Machine-learning estimates, not calculations

ML-r2SCAN+rVV10 gives a film of body-centered tetragonal In (110) on tetragonal LaOF (001) (remark: this method failed a lab check: work of separation) an ideal work of separation (W_sep) of 0.46 J/m².